# Properties predicted by machine learning for possibly hypothetical materials (not calculations)

formula  space group  method  α_dir(589 nm) [per μm]
Pb2CaO2Br2  P4mm  ML-r2SCAN+rVV10 shifted to the HSE06 gap  0.0
K4Y3BiO8  R-3m  ML-r2SCAN shifted to the HSE06 gap with spin–orbit coupling  0.0
C6H5SnO2S3  P2_1/c  ML-r2SCAN+rVV10 shifted to the HSE06 gap  0.3
RbWP2O7  P2_1/c  ML-r2SCAN+U shifted to the HSE06 gap  0.0
BaAg2SnSeS3  P1  ML-r2SCAN+rVV10 shifted to the HSE06 gap  0.3
Pu3SI3Br4  Cm  ML-r2SCAN+U+rVV10 shifted to the HSE06 gap  0.1
ordered SrTe0.75Se0.25  Cmmm  ML-r2SCAN+rVV10 shifted to the HSE06 gap  0.0
C14H12B2Se4  P21/c  ML-r2SCAN+rVV10 shifted to the HSE06 gap  0.0
InAgSnSe2S2  Imma  ML-r2SCAN shifted to the HSE06 gap  9.2
Sr6Te3Se2S  C2/m  ML-r2SCAN+rVV10 shifted to the HSE06 gap  0.0
Ba2NiInN3  P4mm  ML-r2SCAN shifted to the HSE06 gap  4.4
C24H16FeF6O4  P-1  ML-r2SCAN+rVV10 shifted to the HSE06 gap  0.0
RuO3Cl8  P-1  ML-r2SCAN+rVV10 shifted to the HSE06 gap  7.9
Mg2Si3O8  P21  ML-r2SCAN shifted to the HSE06 gap  0.0
PaZn(WO4)2  C2/m  ML-r2SCAN shifted to the HSE06 gap  8.1
Ca2In2SnO6  C2/m  ML-r2SCAN shifted to the HSE06 gap  0.1